# Surrogate-model predictions for materials that may not exist

When the (001) surface of Sr6Y2Mo2WO18 (P1) (from the bulk band edges) is calculated with ML-r2SCAN, the ionization potential is 4.97 eV.
When melt-quenched amorphous Ge39Sb19Te42 is calculated with ML-r2SCAN with HSE06's shift (remark: a learned potential made the glass; this method failed a lab check), the predicted Tauc gap is 0.36 eV.
We ran ML-r2SCAN on orthorhombic BaY2O4 (Pnma) (remark: without LO-TO splitting) and found that its top optical phonon is 579 cm⁻¹.
We ran ML-r2SCAN and r2SCAN+rVV10 on MgY2Se4 (I-42d) and found that its static permittivity is 21.5.
When monoclinic Ge14H10ClNO2 (Cc) is calculated with ML-r2SCAN+rVV10, the predicted band gap is 1.55 eV.
We ran ML-r2SCAN on the (10-10) surface of trigonal Nb19Ge5 (P-3) and found that its work function is 4.00 eV.
We ran ML-r2SCAN with HSE06 band edges on C incorporated on the Si sublattice in trigonal CaSi4O9 (P321) (at the allowed chemical potentials that minimize its formation energy) (remark: further charges may be stable) and found that its formation energy with Fermi level in mid gap is 2.38 eV.
When beryllium in copper at 850 K is calculated with ML-r2SCAN, the free energy of segregation to grain boundaries is -0.40 eV.
When a Ni(001) coating on Ti-terminated TiB2(0001) (aluminium diboride type) is calculated with ML-r2SCAN+rVV10 (remark: this method failed a lab check), the work of separation is 5.72 J/m².
We ran ML-r2SCAN on cubic MgNb3Ru4 (Im-3m) and found that its shear modulus is 97 GPa.
When monoclinic SrAg(CO3)2 (C2/c) is calculated with ML-HSE06, the energy of formation is -1.53 eV per atom.
We ran ML-r2SCAN with HSE06's shift on amorphous Si60Ba29Zr11 oxynitride with 59% N (remark: a learned potential made the glass; this method failed a lab check) and found that its predicted Tauc gap is 3.57 eV.
We ran ML-r2SCAN+rVV10 on melt-quenched amorphous 50.4Ta2O5-37.6HfO2-12ZrO2 (mol%) (remark: a learned potential made the glass) and found that its density is 7.89 g/cm³.
We ran ML-r2SCAN on rhombohedral VMn12Ir6 (R-3) and found that its plasma frequency is 2.22 eV.
When the O self-interstitial in tetragonal MgWO4 (I4_1/amd) is calculated with ML-DD-RSH-CAM (remark: further charges may be stable), the transition level above valence band (+1/0) is 2.42 eV.
When Be4Pd2O5S (P-4m2) is calculated with ML-GW (G0W0@HSE06), the predicted band gap is 2.50 eV.
When the (100) surface of monoclinic SbAsO3 (P2_1/c) is calculated with ML-r2SCAN, the ionization potential is 6.00 eV.
When an Al(111) coating on Na2O(111) (antifluorite type) is calculated with ML-r2SCAN+rVV10 with HSE06 band edges, the electron barrier is 2.10 eV.
When triclinic Pb8O5(AsO4)2 (P-1) is calculated with ML-r2SCAN, the static permittivity is 20.9.
When melt-quenched amorphous Si0.75Mg0.25O1.187N0.375 is calculated with ML-r2SCAN+rVV10 (remark: a learned potential made the glass), the Young's modulus is 114 GPa.
When rhombohedral S3Se3 (R-3) is calculated with ML-HSE06, the predicted band gap is 2.26 eV.
When the (100) surface of cubic Ti4Os7IrSi4 (P-43m) is calculated with ML-PBEsol, the surface energy is 2.82 J/m².
We ran ML-r2SCAN on the (11-21) surface of trigonal Mg2In2S5 (P3m1) and found that its ionization potential is 5.74 eV.
When the (101) surface of orthorhombic Ca4Au3Ga (Pmm2) is calculated with ML-r2SCAN, the surface energy is 0.71 J/m².